Machine-learning estimates, not calculations

o-HfO2 (space group Pca2_1, No. 29), hafnium-site lutetium next to a chromium interstitial by ML-predicted hybrid DFT (HSE06) → Eb (Fermi level at the host's own trapped hole's level, positive if bound) 0.56 eV
CuAu-I ordered InGaAs2 (space group P-4m2), interstitial F next to interstitial H, an ordered alloy by ML-estimated hybrid DFT (HSE06) → Eb (EF at the CBM, positive if bound) 0.77 eV
α-quartz SiO2, copper interstitial next to a copper interstitial by estimated hybrid DFT (HSE06) → Eb ((Cu_i–Cu_i)²⁻ from Cu_i⁻ + Cu_i⁻, positive if bound) 0.05 eV
Si, substitutional gold dopant next to a chlorine interstitial by ML-hybrid DFT (HSE06) → Eb (EF at the VBM, positive if bound) 0.67 eV
ZnO, zinc-site cadmium next to zinc-site copper by surrogate hybrid DFT (HSE06) → Eb (EF at the CBM, positive if bound) 0.12 eV
bixbyite In2O3 (space group Ia-3, No. 206), indium-site tin next to indium-site strontium by surrogate hybrid DFT (HSE06) → Eb (neutral pair from neutral constituents, positive if bound) 2.47 eV
rhombohedral LaAlO3 (space group R-3c), Ag on Al's site next to Sr on La's site by ML-hybrid DFT (HSE06) → Eb ((Ag_Al–Sr_La)³⁻ from Ag_Al²⁻ + Sr_La⁻, positive if bound) -0.23 eV
C (space group Fd-3m), Mg on C's site next to interstitial vanadium (V, which isn't a vacancy) by surrogate hybrid DFT (HSE06) → Eb ((Mg_C–vanadium_i)⁻ from Mg_C²⁻ + vanadium_i⁺, positive if bound) 4.18 eV
Ge, substitutional boron dopant next to a nickel interstitial by ML-estimated hybrid DFT (HSE06) → Eb ((B_Ge–Ni_i)⁻ from B_Ge⁻ + Ni_i⁰, positive if bound) 0.18 eV
hafnon (HfSiO4), silicon-site tungsten next to a vacant silicon site by estimated hybrid DFT (HSE06) → Eb ((W_Si–Va_Si)⁴⁻ from W_Si⁰ + Va_Si⁴⁻, positive if bound) 0.24 eV
monoclinic InGaZnO4 (space group P2/m, No. 10), gallium-site tantalum next to an oxygen self-interstitial, an ordered alloy by ML-hybrid DFT (HSE06) → Eb (EF at the CBM, positive if bound) 2.24 eV
4H-SiC, carbon-site silver next to a carbon-on-silicon antisite by surrogate hybrid DFT (HSE06) → Eb ((Ag_C–C_Si)²⁻ from Ag_C²⁻ + C_Si⁰, positive if bound) 2.09 eV
AlN, aluminum-site lutetium next to nitrogen-site oxygen by ML-estimated hybrid DFT (HSE06) → Eb ((Lu_Al–O_N)⁰ from Lu_Al⁰ + O_N⁰, positive if bound) 0.89 eV
zinc-blende ZnS (space group F-43m), Sr on Zn's site next to interstitial K by estimated hybrid DFT (HSE06) → Eb (neutral pair from neutral constituents, positive if bound) 0.22 eV
hexagonal La2O3, oxygen-site nitrogen next to a lithium interstitial by estimated hybrid DFT (HSE06) → Eb ((N_O–Li_i)⁰ from N_O⁻ + Li_i⁺, positive if bound) 0.31 eV
wurtzite BeO (space group P63mc), Si on O's site next to interstitial N by ML-predicted hybrid DFT (HSE06) → Eb ((Si_O–N_i)²⁺ from Si_O²⁺ + N_i⁰, positive if bound) 4.4 eV